Machine-learning estimates (not simulated directly)

## NaBGeO<sub>4</sub> (Imma)
ML-HSE06 results
E<sub>form</sub>: -1.98 eV atom⁻¹

## Ba<sub>4</sub>YbO<sub>10</sub>B<sub>3</sub> (Cm)
ML-r2SCAN results
E<sub>form</sub>: -3.11 eV atom⁻¹